## Ga2Mg3Si6O18 (No. 4)
ML-r²SCAN results
density: 3.2 g/cm³